Compound & Symmetry & Case & Functional & Lattice component of thermal conductivity (κl) [W/(m K)] \\
\hline
Zn2P2O7 & C2 & at 300 K & ML-r²SCAN & 2.50 \\
CdMnSc2O6 & No. 148 & at 300 K & ML-r2SCAN+U & 6.6 \\
C13H17Cl2NO & No. 4 & at 300 K & ML-r2SCAN+rVV10 & 1.17 \\
Nb3Ta3Ca2BaO18 & No. 147 & at 300 K & ML-r²SCAN & 2.10 \\